Formula & Space group & Functional & Sunlight absorbed by an opaque piece [%] \\
\hline
CaCu$_4$Si$_6$ & P$\bar{6}$m2, no. 187 & ML-DFT (r2SCAN) & 33.0 \\
Hf2NiIr3Si4 & P-4m2 & ML-DFT (r2SCAN) & 45.4 \\